Hf24.6Y7.4Al4.9La4.1O29.5N29.5 glass / ML-r2SCAN with HSE06's shift (remark: a learned potential made the glass; this method failed a lab check) / estimated Eg (Tauc) 3.3 eV
CaPd2Ga5(110) surface in #71 / ML-RPBE / CH3 adsorption energy (RPBE) 0.8 eV
Sc2BiSe in #160 / ML-r²SCAN / plasma energy 2.8 eV
GeO2(100) (P42/mnm)/ZrS3(001) (P21/m), fit 2 / ML-r2SCAN+rVV10 with HSE06 band edges / VBM of GeO2 relative to ZrS3 -2.8 eV
Sc4Sn4Ge8Bi2Te21 in R-3m / ML-r2SCAN+D4 / modulus of rigidity (G) 21 GPa
amorphous Al35Hf27Au20Mg18 oxide / ML-r2SCAN+rVV10 (remark: a learned potential made the glass) / ρ 6.7 g/cm3
HfC(110) with a TiN(001) overlayer / ML-r2SCAN+rVV10 (remark: this method failed a lab check) / separation work 2.9 J/m²
WSi in #166 / ML-r2SCAN+rVV10 (remark: without LO-TO splitting) / highest optical phonon frequency at Γ 438 cm⁻¹
Ta5B6(111) (Cmmm)/MgCN2(01-12) (R-3m) / ML-r2SCAN+rVV10 (remark: this method failed a lab check) / ideal work of separation (W_sep) 1.0 J/m²
Sr0.5Pb0.5TiO3/CaZr0.5Ge0.5O3 on Sr0.5Pb0.5HfO3(001) / an ML model of a dielectric-dependent hybrid+SOC (remark: this method failed a lab check) / CBM of CaZr0.5Ge0.5O3 relative to Sr0.5Pb0.5TiO3 2.1 eV
TiSi(210) (Pnma)/V(111) (Im-3m), fit 2 / ML-r2SCAN+rVV10 (remark: this method failed a lab check) / ideal work of separation (W_sep) 3.9 J/m²
amorphous Ti44Al43Hf13 oxide / ML-r2SCAN+rVV10 (remark: a learned potential made the glass) / tensile modulus 144 GPa
Ca3Ag4In2 in #12 / ML-r²SCAN / plasma energy 4.1 eV
Cs4MgSc2S8 in #176 / ML-HSE / ε∞ 3.9
C5H5O4Cl in #2, neutral V_H, H-rich / ML-r²SCAN / formation enthalpy 2.2 eV
Sc4RhHfO8 in Cmmm / ML-HSE / estimated band gap Eg 1.2 eV
YPd2Ge2(103) surface in #139 / ML-r²SCAN / work function φ 4.2 eV
Rb3SbS3 in #198 / ML-r2SCAN and r2SCAN+rVV10 / ε(0) 7
amorphous ZrO2–crystalline Cr3Zr interface, interfacial oxygen 4.5 nm⁻² / ML-r²SCAN (remark: a learned potential made the glass; this method failed a lab check) / EWF 3.7 eV
PbGeO3/NaSbO3 on SrTiO3(001) / an ML model of a dielectric-dependent hybrid+SOC (remark: this method failed a lab check) / VBM of PbGeO3 relative to NaSbO3 1.7 eV
NiHf11O24 in #3 / ML-HSE / ε∞ 4.8
Cr3C2(001) (Pnma)/MgSb2O6(100) (P42/mnm) / ML-r2SCAN+rVV10 (remark: this method failed a lab check) / ideal work of separation (W_sep) 3.6 J/m²
Zn2SnO4 in Cmmm, interstitial H / ML-DD-RSH-CAM (remark: further charges may be stable) / (0/1+) charge transition level above the VBM 3.8 eV
TiBeTeF10 in #2, temperature: 300 K / ML-r²SCAN / κ_lat without phonon-isotope scattering 0.9 W/m·K
CsPrZnSe3 in Cmcm, Pr on Zn's site / ML-HSE (remark: further charges may be stable; 4f levels left out) / (0/1+) charge transition level above the VBM 2.4 eV
BaSb8 in P-1 / ML-r²SCAN / modulus of rigidity (G) 13 GPa
La2SbS5 in #2 / ML-r2SCAN+rVV10 / estimated band gap Eg 0.9 eV
BaMnWO6 in P312 / ML-HSE / estimated band gap Eg 3.6 eV
R-3m RbLuS2(0001) on Pa-3 MgSe2(100) / ML-r2SCAN+rVV10 (remark: this method failed a lab check) / ideal work of separation (W_sep) 0.3 J/m²
Li3Ti8B18 in #187 / ML-r²SCAN / modulus of rigidity (G) 114 GPa
CaCd4O5 in #87 / ML-r²SCAN / κL (avg., isotopically pure, 300 K, r2SCAN-BTE) 7 W/m·K
GaTa3N6 in Cmc21 / ML-HSE / ε∞ 9